Cmcm CaSO4(010) on P42/mnm MgF2(110) | ML-r2SCAN+rVV10 with HSE06 band edges | VBO (film relative to the substrate) 2.29 eV
MnI2·2H2O [C2/m] | ML-r2SCAN+U | bulk elastic modulus 14.9 GPa
Ba2 La1 P7 [P2<sub>1</sub>/m], evaluated at temperature T = 300 K | ML-r2SCAN+rVV10 | lattice thermal conductivity without isotope scattering 1.35 W m-1 K-1
Na2CrO3 [Cc], (13-1) surface, from the bulk band edges | ML-r²SCAN | E<sub>vac</sub> − E<sub>VBM</sub> 3.60 eV
Co2 Cu1 Mn2 Se3 Te3 [P1] | ML-r2SCAN+rVV10 | plasma frequency 1.53 eV
solid solution of mercury in copper at a temperature of 800 K | ML-r²SCAN | grain-boundary segregation free energy ΔG<sub>seg</sub> -0.51 eV
In0.375Al0.625P/GaP on In0.25Al0.75As0.25P0.75(001) | ML-HSE06 + spin-orbit coupling (remark: this method failed a lab check) | CBO (second layer relative to the first layer) 0.01 eV
Ba<sub>2</sub>Co<sub>2</sub>PaO<sub>6</sub> (barium cobalt protactinium oxide) [R-3m] | ML-r2SCAN+U | electron band mass 5.9 mₑ
Cu1 F1 O3 Sb1 [P-1], evaluated at temperature T = 300 K | ML-r²SCAN | lattice thermal conductivity without isotope scattering 8.3 W m-1 K-1
solid solution of boron in aluminum at a temperature of 550 K | ML-r²SCAN | grain-boundary segregation free energy ΔG<sub>seg</sub> -0.82 eV
amorphous Zr<sub>0.18</sub>As<sub>0.33</sub>Te<sub>0.27</sub>Se<sub>0.22</sub> | ML-r2SCAN+rVV10 (remark: a learned potential made the glass) | density 5.13 g cm⁻³
N1 S2 Sb1 Sr1 [Cc] | ML-r²SCAN | low-frequency dielectric constant 18.1
Cs<sub>4</sub>NpO<sub>5</sub> (cesium neptunium oxide) [I4], V<sub>Cs</sub>, in the growth regime where the defect forms most readily | ML-r2SCAN with HSE06 band edges (remark: further charges may be stable) | formation energy with the Fermi level at midgap 0.36 eV
trigonal Sb<sub>2</sub>Te(0001) deposited on cubic ThO<sub>2</sub>(110) | ML-r2SCAN+rVV10 (remark: this method failed a lab check) | ideal work of separation 0.39 J m-2
cubic Nb<sub>3</sub>Pt(100)/rhombohedral YOF(0001) Schottky contact, lattice match 2 | ML-r2SCAN+rVV10 with HSE06 band edges (remark: this method failed a lab check) | Schottky barrier Φ<sub>n</sub> 2.19 eV
crystalline Hf<sub>3</sub>MoN<sub>4</sub> electrode on amorphous ZrO<sub>2</sub> | ML-r²SCAN (remark: a learned potential made the glass) | work of adhesion W<sub>ad</sub> for rigid separation 2.96 J m-2
Rb<sub>3</sub>Ag<sub>3</sub>As<sub>2</sub> (rubidium silver arsenide) [R-3m] | ML-r2SCAN+rVV10 | electron band mass 0.35 mₑ
As1 Ga1 N4 Zn2 [Pna2<sub>1</sub>] | ML-HSE06 | predicted band gap 3.06 eV
intermetallic Ga<sub>10</sub>Cu<sub>3</sub>MoRh [P4/nmm] | ML-r²SCAN | plasma frequency 4.28 eV
Ca [P6/mmm], dilute limit of Sb doping | ML-r²SCAN | E<sub>sol</sub> relative to the pure solute element -2.38 eV
Pt<sub>2</sub>ScInTe<sub>5</sub> (platinum scandium indium telluride) [P3m1] | ML-PBEsol + spin-orbit coupling | electrical resistivity at 300 K 67 μΩ-cm
AlN(11−20) (wurtzite structure) covered by Ag(111) | ML-r2SCAN+rVV10 with HSE06 band edges | Schottky barrier Φ<sub>n</sub> 3.01 eV
LiScO2 [I41/amd] | ML-r²SCAN | r2SCAN-BTE orientationally averaged lattice thermal conductivity at 300 K in the isotopically pure limit 6.0 W m-1 K-1
cubic Pd(100)/hexagonal AlN(0001)A Schottky contact, lattice match 2 | ML-r2SCAN+rVV10 with HSE06 band edges (remark: this method failed a lab check) | Schottky barrier Φ<sub>n</sub> 3.45 eV
CaMgZn<sub>6</sub>O<sub>8</sub> (calcium magnesium zinc oxide) [P2], evaluated at temperature T = 300 K | ML-r²SCAN | lattice thermal conductivity without isotope scattering 14.3 W m-1 K-1
In0.5625Al0.4375As/InP on GaSb(001) | ML-HSE06 + spin-orbit coupling (remark: this method failed a lab check) | VBO (first layer relative to the second layer) 0.15 eV
BBi [P-3m1], (0001) surface | ML-r2SCAN+rVV10 | work function φ 3.93 eV
F6 N1 O1 Sb1 (3-2-12) surface [R-3] | ML-r2SCAN+rVV10 | surface energy per unit area 0.19 J m-2
monoclinic SrAl<sub>4</sub>O<sub>7</sub>(001) with a tetragonal Zr<sub>3</sub>GeO<sub>8</sub>(001) overlayer | ML-r2SCAN+rVV10 with HSE06 band edges | VBO (film relative to the substrate) -0.70 eV
amorphous Sb30Ge9Se41Si20 | ML-r2SCAN+rVV10 (remark: a learned potential made the glass) | energy of formation from the elements -0.15 eV per atom
Ba1 F11 La2 Pa1 Se1 [P2<sub>1</sub>] | ML-r2SCAN0 | low-frequency dielectric constant 12.6
MgH2 [I41/amd] | ML-HSE06 | electronic part of the relative permittivity (ε<sub>el</sub>) 3.53